# Properties predicted by machine learning for materials that may not exist (not simulated directly)

| Crystal | Symmetry | Theory | Largest phonon frequency in the Brillouin zone [1/cm] |
|---|---|---|---|
| SrV₂O₅ | Pmmn | ML-r2SCAN+U | 1005 |
| Ac2CrNO6 | P21/c | ML-r2SCAN+U | 1150 |
| Sc₂Al₁₇ | R3̄m | ML-r2SCAN meta-GGA | 394 |
| LiCr(TeO₃)₂ | P3 | ML-r2SCAN+U | 787 |
| Y₂AsN(PN₄)₂ | Pmc2₁ | ML-r2SCAN+U | 1327 |
| HfTlTaO₆ | P4₂nm | ML-r2SCAN meta-GGA | 798 |
| Mn₃FeAs₂S₇ | P4₃22 | ML-r2SCAN+rVV10 | 371 |
| Ra₃GeS₅ | Pnma | ML-r2SCAN+rVV10 | 439 |
| ZnSn₃ | P6₃/mmc | ML-r2SCAN meta-GGA | 152 |
| ZrMnSbO6 | P-31c | ML-r2SCAN+U | 722 |
| Ti₈GeSi₇ | P1̄ | ML-r2SCAN meta-GGA | 465 |
| Mg₆Zn₁₁As₂Te₁₄ | Fmm2 | ML-r2SCAN meta-GGA | 299 |
| Sm₃Pu₂Co₄Ge₈ | P4/mmm | ML-r2SCAN meta-GGA | 266 |
| NdBi₂P₃O₁₂ | P4/nmm | ML-r2SCAN meta-GGA | 1185 |
| CsLaMgSe₃ | Cmcm | ML-r2SCAN+rVV10 | 340 |
| Ag₆Nb₂O₅(AsO₄)₂ | C2/c | ML-r2SCAN meta-GGA | 909 |
| Ca₂YAlSi₂B₁₂ | Pbam | ML-r2SCAN meta-GGA | 1023 |
| Ca₃SiS₅ | Pnma | ML-r2SCAN+rVV10 | 595 |
| KMnAlAg2Se2S4 | P63mc | ML-r2SCAN+rVV10 | 469 |
| YWN₃ | C2/c | ML-r2SCAN meta-GGA | 1041 |
| YMg₃Ag₂ | P6₃/mmc | ML-r2SCAN meta-GGA | 261 |
| Na₃AlSb₂ | Ibam | ML-r2SCAN meta-GGA | 318 |
| Be₃NbZn₃AsO₁₂ | R3̄ | ML-r2SCAN meta-GGA | 1024 |
| ZnMn₃O₇ | R3̄ | ML-r2SCAN+U | 724 |